Estimates for ideal, clean interfaces

{"compound": "Au (111) on top of Si3N4 (10−10) (β-silicon nitride structure)", "method": "ML-r2SCAN+rVV10", "remark": "this method failed its lab check", "ideal work of separation (W_sep) [J/m^2]": 1.37}
{"compound": "Pm-3m KZnF3(110) on C2/m Al2O3(100)", "method": "ML-r2SCAN+rVV10", "separation work [J/m^2]": 0.76}
{"compound": "FeNi3 (111) covered by YbPd (110)", "method": "ML-r2SCAN+rVV10", "separation work [J/m^2]": 2.8}
{"compound": "RbAgO (101) covered by Ti3Al (0001)", "method": "ML-r2SCAN+rVV10", "remark": "this method failed a lab check: work of separation", "separation work [J/m^2]": 0.75}
{"compound": "Ti (10-10) covered by Pd2Ge (11-21)", "method": "ML-r2SCAN+rVV10", "separation work [J/m^2]": 4.1}
{"compound": "Im-3m W(110) on Fm-3m SrS(100)", "method": "ML-r2SCAN+rVV10", "remark": "this method failed a lab check: work of separation", "separation work [J/m^2]": 1.14}
{"compound": "Pnma BaCO3(101) on Pnma NaMgF3(010)", "method": "ML-r2SCAN+rVV10", "separation work [J/m^2]": 0.72}
{"compound": "Ba2ZnSb2 (011) covered by A15 W (110)", "method": "ML-r2SCAN+rVV10", "remark": "this method failed a lab check: work of separation", "separation work [J/m^2]": 2.06}
{"compound": "SnO2 (101) covered by B13C2 (0001)", "method": "ML-r2SCAN+rVV10", "remark": "this method failed a lab check: work of separation", "separation work [J/m^2]": 4.53}
{"compound": "Mo5Ge3 (100) covered by WB (001)", "method": "ML-r2SCAN+rVV10", "separation work [J/m^2]": 2.7}
{"compound": "Sb2Se3 (100) covered by Sn (110)", "method": "ML-r2SCAN+rVV10", "remark": "this method failed a lab check: work of separation", "separation work [J/m^2]": 0.38}
{"compound": "Im-3m Nb(110) on Cmcm Pd3S(001)", "method": "ML-r2SCAN+rVV10", "separation work [J/m^2]": 3.84}
{"compound": "Sr3V2O8 (01-12) covered by CeO2 (110)", "method": "ML-r2SCAN+rVV10", "separation work [J/m^2]": 1.27}
{"compound": "WSe2 (0001) covered by Pd13Te3 (111)", "method": "ML-r2SCAN+rVV10", "remark": "this method failed a lab check: work of separation", "separation work [J/m^2]": 0.97}
{"compound": "R-3m PdCoO2(01-12) on Fm-3m Pt(100)", "method": "ML-r2SCAN+rVV10", "separation work [J/m^2]": 2.46}
{"compound": "PtSn (10-11) covered by Au (111)", "method": "ML-r2SCAN+rVV10", "separation work [J/m^2]": 2.19}
{"compound": "I4/mmm NbGa3(001) on P-421m BaTe3(001)", "method": "ML-r2SCAN+rVV10", "remark": "this method failed a lab check: work of separation", "separation work [J/m^2]": 1.43}
{"compound": "Pmmn Cu3Al(001) on Im-3m Ra(110)", "method": "ML-r2SCAN+rVV10", "separation work [J/m^2]": 1.81}
{"compound": "SrHg (110) covered by PtCoO2 (0001)", "method": "ML-r2SCAN+rVV10", "separation work [J/m^2]": 3.86}
{"compound": "ScNiBi (110) covered by ErMg (111)", "method": "ML-r2SCAN+rVV10", "remark": "this method failed a lab check: work of separation", "separation work [J/m^2]": 2.21}
{"compound": "Pd (100) covered by ScB2 (0001)", "method": "ML-r2SCAN+rVV10", "separation work [J/m^2]": 5.38}
{"compound": "Be(0001) on GeO2(0001) (quartz structure)", "method": "ML-r2SCAN+rVV10", "remark": "this method failed a lab check: a work of adhesion's change between two substrates", "ideal work of separation (W_sep) [J/m^2]": 0.3}
{"compound": "CaF2 (110) covered by YF3 (010)", "method": "ML-r2SCAN+rVV10", "separation work [J/m^2]": 0.54}
{"compound": "Pd2Ge (10-10) covered by TaAs (001)", "method": "ML-r2SCAN+rVV10", "separation work [J/m^2]": 4.5}